Task: estimate the ML-r2SCAN with HSE06 band edges result for an Al_Si center in tetragonal AgCuHgSiS₄ [I4̄] (remark: further charges may be stable).
Answer: acceptor level (0/-) above E_v 0.09 eV

Task: estimate the ML-hybrid DFT (HSE06) result for a N_Te center in cubic Nb₃Sb₂Te₅ [I4̄3m] (remark: further charges may be stable).
Answer: acceptor level (0/-) above E_v 0.78 eV

Q: What does ML-r2SCAN with HSE06 band edges give for an Ag_Sb center in monoclinic Ag₃SbO₄ [P2/c] (remark: further charges may be stable)?
A: The acceptor level (0/-) above E_v is 0.65 eV.

Task: estimate the ML-hybrid DFT (HSE06) result for a Hᵢ center in rhombohedral MoSeS [R3m] (remark: further charges may be stable).
Answer: acceptor level (0/-) above E_v 1.24 eV

Q: What does ML-DD-RSH-CAM give for a V_Se center in monoclinic Ag₂CaSiTeSe₃ [Cm] (remark: further charges may be stable)?
A: The acceptor level (0/-) above E_v is 1.37 eV.

Task: estimate the ML-r2SCAN with HSE06 band edges result for Cr on Ta's site in SnTa2O6 [C2/c] (remark: further charges may be stable).
Answer: acceptor level (0/-) above E_v 0.93 eV

Q: What does ML-r2SCAN with HSE06 band edges give for a V_Na center in orthorhombic TmNaS₂ [Pnma] (remark: further charges may be stable; 4f levels left out)?
A: The acceptor level (0/-) above E_v is 0.46 eV.

Task: estimate the ML-DD-RSH-CAM result for Mg on Y's site in YAsO4 [I41/amd] (remark: further charges may be stable).
Answer: acceptor level (0/-) above E_v 2.38 eV

Q: What does ML-hybrid DFT (HSE06) give for a N_O center in orthorhombic RbOH [Pnma] (remark: further charges may be stable)?
A: The acceptor level (0/-) above E_v is 3.58 eV.

Task: estimate the ML-r2SCAN with HSE06 band edges result for a C_O center in trigonal TlAsO₄ [P3₁21] (remark: further charges may be stable).
Answer: acceptor level (0/-) above E_v 2.65 eV

Q: What does ML-hybrid DFT (HSE06) give for Cd on Ag's site in KAgSc2O4 [P-3m1] (remark: further charges may be stable)?
A: The acceptor level (0/-) above E_v is 3.15 eV.

Task: estimate the ML-DD-RSH-CAM result for a P_S center in tetragonal BaS₃ [P4̄2₁m] (remark: further charges may be stable).
Answer: acceptor level (0/-) above E_v 1.38 eV

Q: What does ML-r2SCAN+rVV10 with HSE06 band edges give for a Se_Ga center in tetragonal Ga₂TeSe₂ [I4₁md] (remark: further charges may be stable)?
A: The acceptor level (0/-) above E_v is 0.92 eV.

Q: What does ML-r2SCAN+rVV10 with HSE06 band edges give for a Li_Hg center in cubic ordered Mg₀.₇₅Hg₀.₂₅Te [P4̄3m] (remark: further charges may be stable)?
A: The acceptor level (0/-) above E_v is 0.33 eV.

Q: What does ML-hybrid DFT (HSE06) give for a Pᵢ center in monoclinic Ba₃Al₂P₄ [C2/c] (remark: further charges may be stable)?
A: The acceptor level (0/-) above E_v is 0.86 eV.

Q: What does ML-hybrid DFT (HSE06) give for a Nb_Hf center in tetragonal Hf₃GeO₈ [I4̄2m] (remark: further charges may be stable)?
A: The acceptor level (0/-) above E_v is 4.52 eV.

Q: What does ML-r2SCAN+rVV10 with HSE06 band edges give for a Hᵢ center in orthorhombic Cs₅Nb₂S₄Cl₉ [Immm] (remark: further charges may be stable)?
A: The acceptor level (0/-) above E_v is 1.33 eV.

Q: What does ML-DD-RSH-CAM give for a S_Mn center in triclinic Sr₂MnGaS₅ [P1] (remark: further charges may be stable)?
A: The acceptor level (0/-) above E_v is 1.56 eV.

Q: What does ML-r2SCAN with HSE06 band edges give for a Gd_Pd center in triclinic SrPd(SO₃)₂ [P1̄] (remark: further charges may be stable; 4f levels left out)?
A: The acceptor level (0/-) above E_v is 2.80 eV.

Q: What does ML-r2SCAN+rVV10 with HSE06 band edges give for a Zn_Pb center in cubic PbSe [Fm3̄m] (remark: further charges may be stable)?
A: The acceptor level (0/-) above E_v is 0.92 eV.

Q: What does ML-hybrid DFT (HSE06) give for an Au_F center in triclinic C₃₂H₂₈F₆N₈O₄Zn [P1̄] (remark: further charges may be stable)?
A: The acceptor level (0/-) above E_v is 3.27 eV.

Task: estimate the ML-r2SCAN+rVV10 with HSE06 band edges result for S on F's site in AgC6F5 [Cmcm] (remark: further charges may be stable).
Answer: acceptor level (0/-) above E_v 1.90 eV

Task: estimate the ML-hybrid DFT (HSE06) result for a Cl_O center in cubic MgO₂ (remark: further charges may be stable).
Answer: acceptor level (0/-) above E_v 3.28 eV

Task: estimate the ML-r2SCAN with HSE06 band edges result for an In_Na center in orthorhombic NaInAs₂O₇ [Cmmm] (remark: further charges may be stable).
Answer: acceptor level (0/-) above E_v 3.61 eV

Q: What does ML-DD-RSH-CAM give for O on P's site in MgBeSn2P4 [I-4] (remark: further charges may be stable)?
A: The acceptor level (0/-) above E_v is 0.94 eV.

Q: What does ML-DD-RSH-CAM give for a V_H center in triclinic Ag₂B₈As₃P₃H₁₂ [P1̄] (remark: further charges may be stable)?
A: The acceptor level (0/-) above E_v is 2.64 eV.

Task: estimate the ML-r2SCAN with HSE06 band edges result for a Ti_H center in monoclinic ZnHPTeO₆ [P2₁] (remark: further charges may be stable).
Answer: acceptor level (0/-) above E_v 4.10 eV

Task: estimate the ML-hybrid DFT (HSE06) result for interstitial H in K4AsPO7 [I41/acd] (remark: further charges may be stable).
Answer: acceptor level (0/-) above E_v 3.61 eV

Task: estimate the ML-hybrid DFT (HSE06) result for a Rh_Zn center in monoclinic Zn₂VN₃ [C2/m] (remark: further charges may be stable).
Answer: acceptor level (0/-) above E_v 1.59 eV

Task: estimate the ML-hybrid DFT (HSE06) result for a V_S center in tetragonal MgMn₄S₅ [I4/mmm] (remark: further charges may be stable).
Answer: acceptor level (0/-) above E_v 2.53 eV

Q: What does ML-r2SCAN with HSE06 band edges give for a Gdᵢ center in monoclinic GdTeF [P2₁/m] (remark: further charges may be stable)?
A: The acceptor level (0/-) above E_v is 1.92 eV.

Task: estimate the ML-DD-RSH-CAM result for a Pa_Ho center in monoclinic HoPaO₄ [C2/c] (remark: further charges may be stable; 4f levels left out).
Answer: acceptor level (0/-) above E_v 5.38 eV